| crystal | symmetry | case | method | remark | result |
|---|---|---|---|---|---|
| VCoRhPt(112) surface | Pmmm | - | ML-r2SCAN | - | work function Φ 5.0 eV |
| Nd2TaTi2VO12 | Pna21 | Ti on Ta's site | ML-r²SCAN with HSE06 band edges | further charges may be stable; 4f levels left out | (0/1+) thermodynamic transition level above the valence band edge 0.8 eV |